monolayer PbI2 on Pb(111) by ML-r2SCAN+rVV10 with HSE06 band edges (remark: this method failed a lab check) → electron barrier -0.3 eV
V(100)/1L-HfSe2 junction by ML-r2SCAN+rVV10 → unrelaxed work of separation 2.7 J/m²
CuInGeSiAs2P2 in P1, (10-2) surface by ML-r2SCAN → surface energy 0.8 J/m2
Ho2O2Se(0001) [P-3m1] grown on RuAl2(001) [Fddd], coincidence cell 2 by ML-r2SCAN+rVV10 with HSE06 band edges (remark: 4f levels left out) → valence offset (film less substrate) -1.9 eV
glassy La0.72Y0.28Ox by ML-r2SCAN with HSE06's shift (remark: a learned potential made the glass; this method failed a lab check) → predicted Tauc gap 4.9 eV
Ar(111) [Fm-3m] grown on Ga2O3(100) [C2/m] by ML-r2SCAN+rVV10 with HSE06 band edges → valence offset (film less substrate) -3.1 eV
NbN(100) [Fm-3m] contact to Y2SiO5(20-1) [C2/c] by ML-r2SCAN+rVV10 with HSE06 band edges (remark: this method failed a lab check) → electron barrier 1.8 eV
Na1 O2 Ru1 in C2/m, No. 12 by ML-r2SCAN → plasma frequency 1.2 eV
Y3Si5 on c-BN(001) by ML-r2SCAN → interface energy 3.0 J/m²
AlCo on top of amorphous ZrO2 by ML-r2SCAN (remark: a learned potential made the glass) → unrelaxed work of separation 2.4 J/m²
glassy W0.5Ta0.36N0.14 by ML-r2SCAN (remark: a learned potential made the glass) → formation energy 0.0 eV/atom
glassy Te0.63Bi0.37O1.81 by ML-r2SCAN+rVV10 (remark: a learned potential made the glass) → density 6.7 g/cm³
amorphous Hf77Sb23 oxide by ML-r2SCAN+rVV10 (remark: a learned potential made the glass) → Young's modulus 132 GPa
Be1 Ga2 Te4 in I-4, No. 82, (101)-oriented surface by ML-r2SCAN+rVV10 → ionization energy 5.4 eV
P21/c La2SiO5(10-1) on Cmc21 ZrGeTe4(010) by ML-r2SCAN+rVV10 with HSE06 band edges → valence offset (film less substrate) -2.5 eV
glassy Ge0.44As0.27S0.24Sb0.05 by an ML model of a learned potential → density 4.4 g/cm³
Cr4 La1 Se8 in R-3m, No. 166 by ML-r2SCAN → formation energy -1.0 eV/atom
amorphous Lu52Y48 oxide by ML-r2SCAN+rVV10 (remark: a learned potential made the glass) → formation energy -3.8 eV/atom
hafnium carbonate (Hf(CO3)2) in Pa-3, No. 205 by ML-r2SCAN+D4 → formation energy -2.2 eV/atom
As4 Ge1 Li1 Si3 in C2/m, No. 12, Si-on-Li antisite (Si_Li) by ML-HSE06 (remark: further charges may be stable) → transition level above valence band (+1/0) 1.2 eV
Au3 P1 Zr5 in P6_3/mcm, No. 193, neutral Zr monovacancy (V_Zr), zirconium-rich environment by ML-r2SCAN → formation energy 2.2 eV
Fe2 Ni1 Te1 Zn1 in Cmmm, No. 65 by ML-r2SCAN → predicted band gap 0.0 eV
Fe3 Mn4 Sn1 in P4/mmm, No. 123 by ML-r2SCAN → bulk modulus 106 GPa
Au7 Cr1 Sc3 Tm1 in P-31m, No. 162 by ML-r2SCAN → shear modulus 34 GPa
K2VF5·H2O in C2/c, No. 15 by ML-r2SCAN+U → predicted band gap 1.9 eV
Ni3Si/4H-SiC(000-1) interface by ML-r2SCAN with HSE06 band edges (remark: this method failed a lab check) → electron barrier 1.2 eV
Pnnm CaCl2(010) on Fm-3m TiAs(100), fit 2 by ML-r2SCAN+rVV10 (remark: this method failed a lab check) → work of separation 0.5 J/m²
Ba3 Ga3 Ge2 Nb1 O14 in P321, No. 150 by ML-r2SCAN → mean electron effective mass 0.9 m_e
Al1 As2 Y1 in I4_1/amd, No. 141 by ML-r2SCAN+rVV10 → predicted band gap 0.0 eV
glassy S0.51C0.26Ga0.12As0.11 by ML-HSE06 (remark: a learned potential made the glass) → predicted gap without tail states 2.6 eV
Cs1 Gd1 O8 W2 in C2/c, No. 15 by ML-r2SCAN → electronic permittivity 4.1
Ag1 Ga3 P2 S2 in P-4m2, No. 115 by ML-r2SCAN+rVV10, quasi-harmonic to first order → mean linear thermal expansion at 300 K by r2SCAN 5 10⁻⁶/K